Surrogate-model predictions for known or invented materials (not first-principles results):

With ML-r2SCAN with HSE06 band edges, we obtain for SiGe (110) contacted by CuS2 (remark: this method failed a lab check) an electron injection barrier of 0.44 eV.
With ML-DFT (r2SCAN), we obtain for Ba15ZrTe3W8O38 (space group #12) (remark: without LO-TO splitting) a highest optical phonon frequency at Γ of 892 1/cm.